Estimates, from a fitted model

For each compound: ML-estimated volume per atom [Å³]; ML-estimated T_m [K]
RbCoF4 | 15.02 966
La2Cu2Se2O3 | 16.99 1558
C13.95Si0.05H10 | 10.01 515
CaMgTl | 27.3 986
Nb$_2$Co | 15.48 1721
Ba$_3$B$_{1.78}$Sb$_{0.22}$S$_6$ | 25.6 1342
SeH6C2OF2 | 10.40 311
RhI$_2$O$_6$ | 14.20 825
Y2AlCl7 (yttrium aluminum chloride) | 27.5 721
Ge$_4$SSe$_2$O | 22.4 764
Cs19C6BrN4 | 38.4 720
BaMnH3C3O6 | 11.70 798
Te6H5PrO8 | 16.22 782
K$_3$NaTiSb$_2$F$_{14}$ | 15.94 655
PtSi3As2 | 18.37 1259
Na$_2$K$_2$H$_6$P$_2$O$_3$F$_{10}$ (P2$_1$/m) | 12.60 521
Mg2Co0.05Ni0.95 | 17.33 976
Cs$_2$LiMn(CAs)$_6$ | 25.7 822
FeH$_4$NF$_4$ | 9.15 542
CaMnSe2O6 | 14.63 1110
Ba$_2$HgSe$_5$ | 30.3 1144
Zr2N2O | 12.31 2609
Ca$_3$La$_2$(SiO$_4$)$_3$ | 12.90 1978
NaC$_3$N$_3$O | 13.82 445